# ML estimates for real and hypothetical materials (not simulated directly)

| Crystal | Symmetry | Theory | Volume [Å³ per atom] |
|---|---|---|---|
| monoclinic Rb2Tl2Se2S | C2/m, monoclinic | ML-r²SCAN+rVV10 | 34.3 |
| LaSc3Bi4O12 | Cm | ML-r2SCAN | 14.4 |
| tetragonal Fe2Co2Ni | I4/mmm, tetragonal | ML-r2SCAN | 11.2 |
| cubic Ag2ZrTeO6 | Fm-3m, cubic | ML-r2SCAN | 12.5 |
| trigonal Ca6ZrGe2Se6S6 | P312, trigonal | ML-r2SCAN | 24.7 |
| rhombohedral RbRu2F6 | R-3m, rhombohedral | ML-r2SCAN | 15.9 |
| monoclinic ordered Rb0.5Na1.5Lu2HfO6 | C2/m, monoclinic | ML-r2SCAN | 14.4 |
| CuAu3Te4 | C2/m | ML-r2SCAN | 25.5 |
| orthorhombic NiCu2Au | Pmmm, orthorhombic | ML-r2SCAN | 12.7 |
| orthorhombic Fe5Hg2Ge2Ir3N2 | Cmmm, orthorhombic | ML-r2SCAN | 13.8 |
| rhombohedral BiLaO3 | R3c, rhombohedral | ML-r2SCAN | 17.6 |
| monoclinic LaTi4S8 | Cm, monoclinic | ML-PBEsol | 20.3 |